Surrogate-model predictions

1. Fd-3m LaPt2(100) on Cmc21 K2Se3(010): surrogate r2SCAN+rVV10 (remark: this method failed a lab check: work of separation) work of separation 2.48 J m-2
2. cubic YbHg (110)/rhombohedral TlBiS2 (01-12): surrogate r2SCAN+rVV10 (remark: this method failed a lab check: work of separation) work of separation 1.35 J m-2
3. hexagonal Ni3N (11-21)/D022 NbGa3 (101): surrogate r2SCAN+rVV10 work of separation 3.56 J m-2
4. fcc Al (100)/NaTl-type LiGa (110): surrogate r2SCAN+rVV10 work of separation 1.37 J m-2
5. hexagonal TiB2 (10-12)/hexagonal Hf (10-10): surrogate r2SCAN+rVV10 work of separation 4.97 J m-2
6. fcc Al (111)/orthorhombic BaPd (010): surrogate r2SCAN+rVV10 work of separation 1.32 J m-2
7. tetragonal MnPd (001)/tetragonal Sn (100): surrogate r2SCAN+rVV10 work of separation 2.7 J m-2
8. hexagonal Ru (10-11)/cubic Xe (110): surrogate r2SCAN+rVV10 (remark: this method failed a lab check: work of separation) work of separation 0.3 J m-2